Estimated by a model fitted to DFT

* MoTe2 (0001) (P6_3/mmc) with a Nb (100) (Im-3m) overlayer: ML-r2SCAN+rVV10 (remark: this method failed a lab check: work of separation) work of separation 1.5 J/m2
* Fm-3m LuS(100) on P-421c Pd4S(110): ML-r2SCAN+rVV10 work of separation 3.2 J/m2
* TiO2 (101) (P4_2/mnm) with a CrO2 (101) (P4_2/mnm) overlayer: ML-r2SCAN+rVV10 (remark: this method failed a lab check: work of separation) work of separation 2.8 J/m2
* Nd2O3 (0001) (P-3m1) with a Ti5Si3 (0001) (P6_3/mcm) overlayer: ML-r2SCAN+rVV10 (remark: this method failed a lab check: work of separation) work of separation 1.9 J/m2
* CuGaO2 (01-12) (R-3m) with a CuMnAs (001) (P4/nmm) overlayer: ML-r2SCAN+rVV10 (remark: this method failed a lab check: work of separation) work of separation 1.4 J/m2
* Sr3Ti2O7 (001) (I4/mmm) with a Ti (10-10) (P6_3/mmc) overlayer: ML-r2SCAN+rVV10 (remark: this method failed a lab check: work of separation) work of separation 2.2 J/m2
* ZrO2 (111) (Fm-3m) with a Tm (10-11) (P6_3/mmc) overlayer: ML-r2SCAN+rVV10 (remark: this method failed a lab check: work of separation) work of separation 2.3 J/m2
* AlAs (111)A (F-43m) with a SrF2 (111) (Fm-3m) overlayer: ML-r2SCAN+rVV10 work of separation 1.1 J/m2
* In (110) (I4/mmm) with a LaRh2 (100) (Fd-3m) overlayer: ML-r2SCAN+rVV10 work of separation 2.6 J/m2
* Ta3AlC2 (0001) (P6_3/mmc) with a CoGe2 (110) (Cmce) overlayer: ML-r2SCAN+rVV10 work of separation 4.5 J/m2
* ScRh3 (100) (Pm-3m) with a Mo2GaC (0001) (P6_3/mmc) overlayer: ML-r2SCAN+rVV10 work of separation 5.7 J/m2
* SrS2 (100) (I4/mcm) with a MgTe (10-10) (P6_3mc) overlayer: ML-r2SCAN+rVV10 work of separation 0.5 J/m2
* ZnF2 (100) (P4_2/mnm) with a MgH2 (100) (P4_2/mnm) overlayer: ML-r2SCAN+rVV10 work of separation 2.2 J/m2
* Pnma SrNbO3(100) on F-43m AlP(110): ML-r2SCAN+rVV10 (remark: this method failed a lab check: work of separation) work of separation 1.9 J/m2
* PrCd (111) (Pm-3m) with a ThTe (100) (Pm-3m) overlayer: ML-r2SCAN+rVV10 work of separation 2.2 J/m2
* Re(0001) on Ti2N(101) (anti-rutile structure): ML-r2SCAN+rVV10 (remark: this method has passed no lab check, and failed one on pairs that react) work of separation 3.9 J/m2
* P4/mmm TaRu(110) on P4/mmm BaNb7O9(001): ML-r2SCAN+rVV10 work of separation 2.4 J/m2
* K2PtCl4 (001) (P4/mmm) with an Ag2BaGeS4 (001) (I-42m) overlayer: ML-r2SCAN+rVV10 work of separation 0.4 J/m2
* AlGaN2 (100) (Pmc2_1) [wurtzite (11-20)] with a MnTiO3 (01-12) (R-3) overlayer: ML-r2SCAN+rVV10 work of separation 3.2 J/m2
* Ti2GaC (0001) (P6_3/mmc) with an Ir (100) (Fm-3m) overlayer: ML-r2SCAN+rVV10 work of separation 7 J/m2
* Sb (0001)/rock salt-structured NaF (110): ML-r2SCAN+rVV10 (remark: this method failed a lab check: a work of adhesion's change between two substrates) work of separation 0.2 J/m2
* P63mc CdSe(11-20) on I222 Ag2BaSnSe4(001): ML-r2SCAN+rVV10 work of separation 0.6 J/m2
* Ho2O2Se (01-11) (P-3m1) with a Li3PO4 (100) (Pnma) overlayer: ML-r2SCAN+rVV10 work of separation 0.7 J/m2
* CuAu3 (111) (Pm-3m) with a Pd (110) (Fm-3m) overlayer: ML-r2SCAN+rVV10 work of separation 2.9 J/m2